These calculated values have been blurred a little, so none is exact

When interstitial N in monoclinic HfO2 (P21/c) is calculated with approximate HSE06 (remark: N_i can rearrange into a lower defect), the transition level above valence band (0/-1) is 2.9 eV. When the 1NN complex of F occupying one O site with C occupying one O site in α-Al2O3 (R-3c) is calculated with approximate HSE06 (remark: C_O–F_O(+4) may not be converged), the binding energy (positive if they attract) (C_O(+3) + F_O(+1) → C_O–F_O(+4)) is -0.85 eV.